Estimated by a model fitted to DFT

According to surrogate r2SCAN+rVV10, PdCu3(110) [Pm-3m]/NdOBr(001) [P4/nmm] (remark: this method failed a lab check: work of separation) has a W_sep of 0.52 J m⁻².
According to surrogate r2SCAN+rVV10, C2/c NdNbO4(22-1) on P41212 TeO2(110) has a W_sep of 1.01 J m⁻².
At the surrogate r2SCAN+rVV10 level, NiSi2(110) [Fm-3m]/CoSb3(110) [Im-3] (remark: this method failed a lab check: work of separation) shows a W_sep of 1.65 J m⁻².
According to surrogate r2SCAN+rVV10, I4/mcm CoSn2(101) on Pm-3m Ti3InN(100) has a W_sep of 2.37 J m⁻².
According to surrogate r2SCAN+rVV10, TiC(100) [Fm-3m]/Ni3P(110) [I-4] has a W_sep of 3.04 J m⁻².
At the surrogate r2SCAN+rVV10 level, PdTe(10-11) [P63/mmc]/NaF(100) [Fm-3m] (remark: this method failed a lab check: work of separation) shows a W_sep of 0.22 J m⁻².
At the surrogate r2SCAN+rVV10 level, Er2O2Se(01-11) [P-3m1]/AlGaN2(100) [Pmc21] [wurtzite (11-20)] shows a W_sep of 1.5 J m⁻².
According to surrogate r2SCAN+rVV10, Sn(101) [I41/amd]/TiRu(110) [Pm-3m] has a W_sep of 2.83 J m⁻².